Approximate values from a learned model for real and hypothetical materials (not first-principles results):

- film of SrPd2(111) on CuAlS2(103): ML-r2SCAN+rVV10 (remark: this method failed a lab check) work of separation per unit area 1.86 J m⁻²
- P63/mmc BaAgSb(10-12) on P4/nmm PbBrF(001): ML-r2SCAN+rVV10 (remark: this method failed a lab check) work of separation per unit area 0.50 J m⁻²